These calculated values have been blurred a little, so none is exact

crystal; space group; case; functional; remark; result
HfZrO4; Pc; Mg on Hf's site next to a vacancy of O, an ordered alloy; approximate HSE06 hybrid DFT; -; E_b (positive means attraction) for Fermi level in the middle of the gap 1.97 eV
3C-silicon carbide; F4̄3m; complex formed by Al substituting for Si and B substituting for C; approximate HSE06 hybrid DFT; -; E_b (positive means attraction) for (Al_Si-B_C)⁻¹ formed from Al_Si⁻¹ + B_C⁰ 0.52 eV
zinc-blende boron nitride; -; complex formed by Si substituting for B and an interstitial H atom; approximate HSE06 hybrid DFT; -; E_b (positive means attraction) for (Si_B-Hᵢ)⁰ formed from Si_B⁺¹ + Hᵢ⁻¹ 2.07 eV
sinoite (disilicon dinitride oxide); -; complex formed by antisite O on the N sublattice and the N vacancy; approximate HSE06 hybrid DFT; v_N can rearrange into a lower defect; E_b (positive means attraction) for (O_N-V_N)⁻¹ formed from O_N⁰ + V_N⁻¹ 1.09 eV
wurtzite aluminum nitride; P6₃mc; complex formed by Be substituting for Al and Ca substituting for Al; approximate HSE06 hybrid DFT; -; E_b (positive means attraction) for (Be_Al-Ca_Al)⁻¹ formed from Be_Al⁻¹ + Ca_Al⁰ 0.25 eV
InGaZnO₄ (IGZO); P2/m; complex formed by Al substituting for Ga and the In vacancy, ordered alloy structure; approximate HSE06 hybrid DFT; "Al_Ga–v_In(-2) can rearrange into a lower defect; Al_Ga–v_In can rearrange into a lower defect"; E_b (positive means attraction) for (Al_Ga-V_In)⁻² formed from Al_Ga⁰ + V_In⁻² 0.07 eV
diamond cubic Si; Fd-3m; Ge on Si's site next to Zn on Si's site; approximate HSE06 hybrid DFT; -; E_b (positive means attraction) for (Ge_Si-Zn_Si)⁰ formed from Ge_Si⁰ + Zn_Si⁰ 0.19 eV
hexagonal gallium(III) nitride; -; complex formed by As substituting for N and an interstitial Be atom; approximate HSE06 hybrid DFT; the host may rearrange around As_N–Be_i(0); E_b (positive means attraction) for neutral defects 0.4 eV
beta-silicon nitride; -; complex formed by B substituting for Si and Hf substituting for Si; approximate HSE06 hybrid DFT; -; E_b (positive means attraction) for neutral defects 0.77 eV
tetragonal STO; -; complex formed by the Sr vacancy and an interstitial H atom; approximate HSE06 hybrid DFT; "sensitive to the host's soft mode; the perfect host can distort, which the reference lacks; the host may rearrange around v_Sr–H_i(+1); the host may rearrange around v_Sr(0)"; E_b (positive means attraction) for (V_Sr-Hᵢ)⁺¹ formed from V_Sr⁰ + Hᵢ⁺¹ 0.69 eV
diamond (carbon); -; complex formed by substitutional Al and substitutional Mg; approximate HSE06 hybrid DFT; -; E_b (positive means attraction) for (Al_C-Mg_C)⁻¹ formed from Al_C⁻¹ + Mg_C⁰ 3.68 eV
quartz (silicon dioxide); P3₂21; complex formed by C substituting for O and Hf substituting for Si; approximate HSE06 hybrid DFT; C_O–Hf_Si(-2) has rearranged away from the named sites; E_b (positive means attraction) for (C_O-Hf_Si)⁻² formed from C_O⁻² + Hf_Si⁰ 1.16 eV
monoclinic hafnia; P2₁/c; complex formed by Mg substituting for Hf and Sc substituting for Hf; approximate HSE06 hybrid DFT; -; E_b (positive means attraction) for (Mg_Hf-Sc_Hf)⁻³ formed from Mg_Hf⁻² + Sc_Hf⁻¹ 0.15 eV
MgO; Fm-3m; Al on Mg's site next to Na on Mg's site; approximate HSE06 hybrid DFT; -; E_b (positive means attraction) for neutral defects 7.22 eV
monoclinic gallium(III) oxide; -; complex formed by Ti substituting for Ga and the Ga vacancy; approximate HSE06 hybrid DFT; "v_Ga(+2) can rearrange into a lower defect; the host may rearrange around v_Ga(+2); v_Ga can rearrange into a lower defect"; E_b (positive means attraction) for Fermi level at the host's own trapped hole's level -1.38 eV
zinc-blende Si₀.₅Ge₀.₅; -; complex formed by Sn substituting for Ge and an interstitial F atom, ordered alloy structure; approximate HSE06 hybrid DFT; "Sn_Ge(0) can rearrange into a lower defect; F_i can rearrange into a lower defect"; E_b (positive means attraction) for (Sn_Ge-Fᵢ)⁻¹ formed from Sn_Ge⁰ + Fᵢ⁻¹ 0.15 eV
α-aluminum oxide; -; complex formed by Si substituting for Al and an interstitial H atom; approximate HSE06 hybrid DFT; -; E_b (positive means attraction) for (Si_Al-Hᵢ)⁻¹ formed from Si_Al⁰ + Hᵢ⁻¹ 1.79 eV
zinc-blende InP; F-43m; Cd on In's site next to a vacancy of In; approximate HSE06 hybrid DFT; "Cd_In–v_In(0) can rearrange into a lower defect; the host may rearrange around Cd_In–v_In(0); Cd_In–v_In can rearrange into a lower defect; v_In(0) can rearrange into a lower defect; the host may rearrange around v_In(0); v_In can rearrange into a lower defect"; E_b (positive means attraction) for (Cd_In-V_In)⁰ formed from Cd_In⁻¹ + V_In⁰ + h⁺ 2.14 eV
rhombohedral LaAlO3; R-3c; Hf on Al's site next to a vacancy of Al; approximate HSE06 hybrid DFT; the host may rearrange around Hf_Al–v_Al(+1); E_b (positive means attraction) for (Hf_Al-V_Al)⁺¹ formed from Hf_Al⁺¹ + V_Al⁰ -0.32 eV
alpha-germanium; -; complex formed by substitutional S and substitutional Sn; approximate HSE06 hybrid DFT; -; E_b (positive means attraction) for Fermi level at the valence band maximum 0.06 eV
cubic indium(III) oxide; -; complex formed by Zr substituting for In and the In vacancy; approximate HSE06 hybrid DFT; -; E_b (positive means attraction) for Fermi level at the conduction band minimum 1.58 eV
alpha-SnO; P4/nmm; In on Sn's site next to K on Sn's site; approximate HSE06 hybrid DFT; -; E_b (positive means attraction) for neutral defects 0.02 eV